Surrogate-model predictions

{"compound": "Fm-3m TiN(100)/P63/mmc Ru(0001) junction", "method": "ML-predicted r²SCAN+rVV10", "work of separation [J/m²]": 2.77}
{"compound": "Zn(0001) deposited on B-terminated MgB2(0001)", "method": "ML-predicted r²SCAN+rVV10", "remark": "this method has passed no lab check, and failed one on pairs that react", "work of separation [J/m²]": 2.81}
{"compound": "P63/mmc C(0001)/P-6m2 WC(10-10) junction", "method": "ML-predicted r²SCAN+rVV10", "work of separation [J/m²]": 0.68}
{"compound": "P63/mmc MnAs(10-10)/P-3m1 Ag2F(10-10) junction", "method": "ML-predicted r²SCAN+rVV10", "work of separation [J/m²]": 1.35}